Machine-learning estimates (not calculations)

With ML-DFT-r2SCAN, we obtain for SbTl3 (P42/mnm) a density of states at the Fermi level of 0.246 per eV per atom.